{"compound": "K2Ni2Mo3O12", "space_group": "P2_1/c, no. 14", "system": "neutral v_Ni center, at the Ni-rich extreme", "method": "ML-r²SCAN+U", "E_form [eV]": 5.57}
{"compound": "PtRuO4", "space_group": "Cmmm", "system": "neutral O vacancy, O-rich", "method": "ML-r2SCAN", "E_form [eV]": 3.08}
{"compound": "GeCo2", "space_group": "P6_3/mmc, no. 194", "system": "neutral v_Ge center, at the Ge-rich extreme", "method": "ML-r2SCAN", "E_form [eV]": 1.07}
{"compound": "Ba5Rh3", "space_group": "I4/mcm, no. 140", "system": "neutral v_Rh center, at the Rh-rich extreme", "method": "ML-r2SCAN", "E_form [eV]": 0.15}
{"compound": "Ca2AlO3F", "space_group": "P4/nmm, no. 129", "system": "neutral v_O center, at the O-rich extreme", "method": "ML-r²SCAN+U", "E_form [eV]": 6.73}
{"compound": "Zr4MoC3N2", "space_group": "R-3m", "system": "neutral N vacancy, N-rich", "method": "ML-r2SCAN", "E_form [eV]": 2.76}
{"compound": "Li7Y2BiS8", "space_group": "Immm, no. 71", "system": "neutral v_S center, at the S-rich extreme", "method": "ML-r2SCAN", "E_form [eV]": 3.42}
{"compound": "MgSc2S4 (magnesium scandium sulfide)", "space_group": "Cmmm, no. 65", "system": "neutral v_Mg center, at the Mg-rich extreme", "method": "ML-r²SCAN+rVV10", "E_form [eV]": 5.88}
{"compound": "NiSi (nickel monosilicide)", "space_group": "Pm-3m, no. 221", "system": "neutral v_Ni center, at the Ni-rich extreme", "method": "ML-r2SCAN", "E_form [eV]": -0.24}
{"compound": "Sr3Pt4Al13", "space_group": "Pm-3n, no. 223", "system": "neutral v_Al center, at the Al-rich extreme", "method": "ML-r2SCAN", "E_form [eV]": 1.35}
{"compound": "Zn2In2NbN5", "space_group": "Pna2_1, no. 33", "system": "neutral v_N center, at the N-rich extreme", "method": "ML-r2SCAN", "E_form [eV]": 1.76}
{"compound": "FeP4 (iron tetraphosphide)", "space_group": "C2/c, no. 15", "system": "neutral v_P center, at the P-rich extreme", "method": "ML-r2SCAN", "E_form [eV]": 3.27}
{"compound": "LaIrAl3", "space_group": "I4mm, no. 107", "system": "neutral v_Al center, at the Al-rich extreme", "method": "ML-r2SCAN", "E_form [eV]": 2.07}
{"compound": "Cd4SnGe3N8", "space_group": "P1, no. 1", "system": "neutral v_N center, at the N-rich extreme", "method": "ML-r2SCAN", "E_form [eV]": 1.00}
{"compound": "CaLa4MgSc4N8", "space_group": "I4/m, no. 87", "system": "neutral v_Sc center, at the Sc-rich extreme", "method": "ML-r2SCAN", "E_form [eV]": 3.69}
{"compound": "Ba2CaBiO6", "space_group": "R-3, no. 148", "system": "neutral v_O center, at the O-rich extreme", "method": "ML-r2SCAN", "E_form [eV]": -0.29}